Machine-learning estimates, not calculations

tetragonal SrGa<sub>4</sub>(112)/cubic Ir(110) interface by ML-predicted r2SCAN+rVV10 => interface separation energy 3.76 J m-2
Cu3Au(111) on MoB(110) (α-MoB structure) by ML-predicted r2SCAN+rVV10 (remark: this method has passed no lab check, and failed one on pairs that react) => work of interfacial separation per unit area 3.04 J m-2
I4/mmm Bi2O2Se(101) on Pnma GeS(100) by ML-predicted r2SCAN+rVV10 => interface separation energy 0.38 J m-2
cubic MgPd(100)/body-centered cubic Nb(111) interface by ML-predicted r2SCAN+rVV10 => interface separation energy 3.88 J m-2
P63/mmc WSe2(0001) on Cmcm TlI(001) by ML-predicted r2SCAN+rVV10 => interface separation energy 0.29 J m-2
CrB-type NiB(111)/tetragonal YSi<sub>2</sub>(103) interface by ML-predicted r2SCAN+rVV10 => interface separation energy 2.01 J m-2
Os(0001) bonded to Y<sub>2</sub>SiO<sub>5</sub>(001) by ML-predicted r2SCAN+rVV10 (remark: this method failed a lab check: a work of adhesion's change between two substrates) => work of interfacial separation per unit area 1.13 J m-2
P4/mmm CoPt(001) on R3m InSe(0001) by ML-predicted r2SCAN+rVV10 (remark: this method failed a lab check: work of separation) => interface separation energy 1.33 J m-2
Fm-3m NiSi2(110) on R-3m PtCoO2(0001) by ML-predicted r2SCAN+rVV10 => interface separation energy 5.55 J m-2
Pm-3m YPt3(110) on I4/mmm Bi2O2Se(103) by ML-predicted r2SCAN+rVV10 (remark: this method failed a lab check: work of separation) => interface separation energy 1.9 J m-2
monoclinic Pt<sub>6</sub>Si<sub>5</sub>(001)/Co2Si-type Ni<sub>2</sub>Ge(100) interface by ML-predicted r2SCAN+rVV10 => interface separation energy 2.77 J m-2
Pm-3n V3Si(110) on P4/nmm BaHBr(001) by ML-predicted r2SCAN+rVV10 (remark: this method failed a lab check: work of separation) => interface separation energy 0.64 J m-2
F-43m CdS(111)A on F-43m InP(111)A by ML-predicted r2SCAN+rVV10 => interface separation energy 1.02 J m-2
P63/mmc Hf3Al3C5(0001) on P4mm BaTiO3(100) by ML-predicted r2SCAN+rVV10 (remark: this method failed a lab check: work of separation) => interface separation energy 2.75 J m-2
P-3m1 PtSe2(0001) on Pnma MoO3(100) by ML-predicted r2SCAN+rVV10 (remark: this method failed a lab check: work of separation) => interface separation energy 0.23 J m-2
cubic LaMg(100)/orthorhombic SrZrO<sub>3</sub>(010) interface by ML-predicted r2SCAN+rVV10 (remark: this method failed a lab check: work of separation) => interface separation energy 2.25 J m-2